Rough figures, taken from calculations and perturbed at random

## bulk 2H-WSe2 [P6_3/mmc], He interstitial migration, q=0
approximate r²SCAN results
migration barrier in the (0 0 1) plane: 1 eV